Estimates, from a fitted model

# ML-estimated highest optical mode frequency [THz]; ML-estimated formation energy [eV/atom]; ML-estimated shear modulus [gigapascals]; ML-estimated volume per atom [Å³]; ML-estimated linear thermal expansion coefficient [10⁻⁶/K]
Rb2SnBr0.1Cl5.9 | 9.52 -1.75 6.5 28.9 39
Li2CuSi4O10 | 35.5 -2.76 37.5 11.65 8
Na4HgAs2 | 7.98 -0.46 12.1 27.8 28
Gd3Si2IO8 | 30.4 -3.39 50 14.62 9
LiC3 | 61.0 0.05 40.0 10.05 23
CGaO2 | 49.4 -1.47 39.3 12.50 13
Ga3N4NdO12 | 40.2 -1.26 20.8 12.66 18
Mg0.85Fe0.15O (Fm-3m, No. 225) | 16.4 -2.83 111 9.57 11
K2PdAu2 (P-3m1, No. 164) | 5.94 -0.26 14.6 26.1 27
Li2ReH9 | 59.6 -0.20 16.1 8.49 32
Cs2SeBr4 | 6.59 -1.29 5.00 39.4 42
ZrNH | 36.9 -1.28 97 10.33 9
LiICl4 | 11.3 -0.88 5.8 26.7 37
Rb2NaAlPtF10 | 19.6 -2.84 20.4 14.61 26
Pb2Cl | 3.46 -0.57 11.0 29.8 26
Rb3NaCr2O8 | 28.3 -2.07 15.3 17.32 31
C0.9Hf0.1IN | 65.3 0.24 6.5 27.2 23
HoCo0.99Fe0.01O3 | 20.4 -2.66 99 10.24 9
LaB2Si2 | 21.6 -0.55 87 15.19 9
Fe4Se3 | 8.01 -0.31 30.0 16.37 18
NaTiC2 (P4/mmm, No. 123) | 33.8 -0.28 55 12.77 15
Fe2MoSeO7 | 28.8 -1.56 27.9 13.22 12
LiBr0.31Cl0.69 (Fm-3m, No. 225) | 6.79 -2.03 19.6 18.42 45
Sr3Cl2O2 | 11.3 -3.09 29.4 21.5 18